Machine-learning estimates, not calculations

compound, theory, work of separation [J/m²]
YbHg (110) (Pm-3m)/MgAg (100) (Pm-3m) stack, surrogate r2SCAN+rVV10, 1.84